Machine-learning estimates, not calculations

ZrMo2(111)/NbB2(0001) by estimated r2SCAN+rVV10 → work of separation 6.8 J/m²
In(101)/Ac(110) by estimated r2SCAN+rVV10 → work of separation 1.9 J/m²
Co(0001) on IrO2(100) (rutile structure) by estimated r2SCAN+rVV10 (remark: this method has passed no lab check, and failed one on pairs that react) → work of separation 3.2 J/m²
Ta2N(11-2-1)/Lu(0001) by estimated r2SCAN+rVV10 → work of separation 3.5 J/m²
HfRu(110)/SrTe(100) by estimated r2SCAN+rVV10 (remark: this method failed a lab check: work of separation) → work of separation 1.3 J/m²
Pm-3m ThRh3(100) on I-43d Cu15Si4(100) by estimated r2SCAN+rVV10 → work of separation 4.4 J/m²
P6/mmm YGa2(11-20) on Fm-3m Li2O(111) by estimated r2SCAN+rVV10 (remark: this method failed a lab check: work of separation) → work of separation 0.7 J/m²
Pd4S(100)/ZrGe2(010) by estimated r2SCAN+rVV10 → work of separation 3.9 J/m²
YB12(111)/Pt2Te3(0001) by estimated r2SCAN+rVV10 → work of separation 1 J/m²
Mo3Ge(100)/ScAs(100) by estimated r2SCAN+rVV10 → work of separation 2 J/m²
K2Se3(100)/ZrSe3(001) by estimated r2SCAN+rVV10 → work of separation 0.3 J/m²
Nb3Au(100)/Sr2NBr(10-14) by estimated r2SCAN+rVV10 (remark: this method failed a lab check: work of separation) → work of separation 1.6 J/m²
R-3m KLaO2(0001) on F-43m GaP(111)A by estimated r2SCAN+rVV10 → work of separation 0.4 J/m²
HfSe2(0001)/Na3P(0001) by estimated r2SCAN+rVV10 → work of separation 0.5 J/m²
ThGe(100)/Ni2In3(10-10) by estimated r2SCAN+rVV10 → work of separation 2.3 J/m²
V3Ge(110)/NbIr(101) by estimated r2SCAN+rVV10 → work of separation 4.8 J/m²